Estimates for ideal, clean interfaces

## CuAu3(100) [Pm-3m]/MoS2(0001) [R3m] interface
surrogate r²SCAN+rVV10 results
remark: this method failed a lab check: work of separation
work of separation: 0.99 J m⁻²

## ZrRu(111) [Pm-3m]/PrHg(110) [Pm-3m] interface
surrogate r²SCAN+rVV10 results
work of separation: 3.19 J m⁻²

## I4/mcm TiSb2(112) on Fd-3m LaPt2(111)
surrogate r²SCAN+rVV10 results
work of separation: 2.71 J m⁻²

## Pt2Si(112) [I4/mmm]/CuSbS2(001) [Pnma] interface
surrogate r²SCAN+rVV10 results
remark: this method failed a lab check: work of separation
work of separation: 1.15 J m⁻²

## Mo2N(001) [I4_1/amd]/TiSe(10-10) [P6_3/mmc] interface
surrogate r²SCAN+rVV10 results
work of separation: 2 J m⁻²

## NiSb2(010) [Pnnm]/Ni3P(110) [I-4] interface
surrogate r²SCAN+rVV10 results
work of separation: 1.68 J m⁻²

## LaZn(110) [Pm-3m]/LaRh2(111) [Fd-3m] interface
surrogate r²SCAN+rVV10 results
work of separation: 2.37 J m⁻²

## YNiBi(110) [F-43m]/ScPdSb(110) [F-43m] interface
surrogate r²SCAN+rVV10 results
work of separation: 2.98 J m⁻²

## SrZn2P2(10-11) [P-3m1]/BaTiO3(100) [Amm2] interface
surrogate r²SCAN+rVV10 results
work of separation: 1.23 J m⁻²

## CdSnAs2(110) [I-42d]/BaGeF6(10-10) [R-3m] interface
surrogate r²SCAN+rVV10 results
work of separation: 0.27 J m⁻²

## Pnma Sr2Sn(100) on Cmc21 Ca3Ti2O7(110)
surrogate r²SCAN+rVV10 results
work of separation: 1.16 J m⁻²

## Mo(100) [Im-3m]/GaF3(01-12) [R-3c] interface
surrogate r²SCAN+rVV10 results
remark: this method failed a lab check: work of separation
work of separation: 1.61 J m⁻²

## ErMg(110) [Pm-3m]/Ba3SnO(110) [Pm-3m] interface
surrogate r²SCAN+rVV10 results
work of separation: 0.91 J m⁻²

## Li(110)–YB2(10−11) interface
surrogate r²SCAN+rVV10 results
remark: this method has passed no lab check, and failed one on pairs that react
work of separation: 1.69 J m⁻²

## W2B(101) [I4/mcm]/InAs(110) [F-43m] interface
surrogate r²SCAN+rVV10 results
remark: this method failed a lab check: work of separation
work of separation: 2.28 J m⁻²

## Sn(101) [I4_1/amd]/GaN(110) [F-43m] interface
surrogate r²SCAN+rVV10 results
remark: this method failed a lab check: work of separation
work of separation: 1.3 J m⁻²

## V2O5(001) [P2_1/m]/ThSiO4(100) [I4_1/amd] interface
surrogate r²SCAN+rVV10 results
work of separation: 0.7 J m⁻²

## P21/c Co2Al9(001) on Fm-3m Ir(100)
surrogate r²SCAN+rVV10 results
work of separation: 7.12 J m⁻²

## ScSb(100) [Fm-3m]/KMgH3(110) [Pm-3m] interface
surrogate r²SCAN+rVV10 results
remark: this method failed a lab check: work of separation
work of separation: 0.97 J m⁻²

## Sr(001)–MoB2(01−12) interface
surrogate r²SCAN+rVV10 results
remark: this method has passed no lab check, and failed one on pairs that react
work of separation: 2.05 J m⁻²

## Pnma LaInO3(110) on Fd-3m Ge(110)
surrogate r²SCAN+rVV10 results
work of separation: 1.49 J m⁻²

## Cu3Au(110) [Pm-3m]/Co(10-10) [P6_3/mmc] interface
surrogate r²SCAN+rVV10 results
work of separation: 3 J m⁻²

## V(110)–Sr-ended SrZrO3(101) interface
surrogate r²SCAN+rVV10 results
remark: this method failed a lab check: a work of adhesion's change between two substrates
work of separation: 1.71 J m⁻²

## MgAu(110) [Pm-3m]/TaSi2(10-11) [P6_422] interface
surrogate r²SCAN+rVV10 results
work of separation: 2.09 J m⁻²

## P63/mmc Ti2InN(0001) on R-3m La2GeI2(0001)
surrogate r²SCAN+rVV10 results
remark: this method failed a lab check: work of separation
work of separation: 0.62 J m⁻²

## Zn(0001) [P6_3/mmc]/Nb5Se4(110) [I4/m] interface
surrogate r²SCAN+rVV10 results
work of separation: 1.04 J m⁻²

## Pmc21 ScAlN2(100) [wurtzite (11-20)] on P42/mmc PtS(110)
surrogate r²SCAN+rVV10 results
work of separation: 1.9 J m⁻²

## Fm-3m Co(100) on P4/nmm NdSF(001)
surrogate r²SCAN+rVV10 results
remark: this method failed a lab check: work of separation
work of separation: 1.84 J m⁻²

## YF3(010) [Pnma]/La2Hf2O7(110) [Fd-3m] interface
surrogate r²SCAN+rVV10 results
work of separation: 0.79 J m⁻²

## P42/nmc HfO2(101) on Fm-3m SnF3(111)
surrogate r²SCAN+rVV10 results
work of separation: 0.94 J m⁻²

## Pm-3m TiIr3(100) on Cmcm ZrGe2(001)
surrogate r²SCAN+rVV10 results
work of separation: 4.3 J m⁻²

## Au2O3(010) [Fdd2]/GeSe(100) [Pnma] interface
surrogate r²SCAN+rVV10 results
work of separation: 1.74 J m⁻²